Rough figures, taken from calculations and perturbed at random

Calculations on a complex of the O vacancy and a vacant O site in orthorhombic Si2N2O with approximate HSE06 yield a fixed-charge binding energy (q = -2) of 0.28 eV.
With approximate HSE06, we obtain for the 1NN complex of F at an interstitial site with La on the Ca sublattice in CaF2 in Fm-3m (remark: the host may rearrange around La_Ca–F_i(-2); the host may rearrange around La_Ca(-2); some electrons of La_Ca(-2) may be the host's own; a lower state of La_Ca(-2) may be missing) a binding energy (positive if they attract) (Fermi level at the conduction band's bottom) of 0.48 eV.